# Properties predicted by machine learning for known or invented materials

ordered Ag3MoI2Br1.5Cl4.5 (Cmmm, No. 65) was studied in ML-r2SCAN+rVV10, where its formation energy per atom equals -0.66 eV per atom. Within ML-rev-vdW-DF2, the lutetium selenide LuSe2 (P21/c, No. 14) is found to have a formation energy per atom of -1.55 eV per atom. the barium titanium iron oxide Ba6TiFe4O13 (Immm, No. 71) was studied in ML-r2SCAN+U, where its formation energy per atom equals -2.60 eV per atom. Within ML-r2SCAN+rVV10, GaGe3Se12Si3Tl (P-31m, No. 162) is found to have a formation energy per atom of -0.41 eV per atom. La2SiTe5 (P2/m, No. 10) was studied in ML-r2SCAN+rVV10, where its formation energy per atom equals -1.17 eV per atom. the strontium chromium vanadium oxide Sr3CrV2O9 (P-3m1, No. 164) was studied in ML-r2SCAN+U, where its formation energy per atom equals -2.91 eV per atom. Within ML-HSEsol, ordered Mg0.75Cd0.25Be3Te4 (I-4m2, No. 119) is found to have a formation energy per atom of -0.56 eV per atom. Within ML-DFT-r2SCAN, B2CMgRh2 (I4/mmm, No. 139) is found to have a formation energy per atom of -0.24 eV per atom.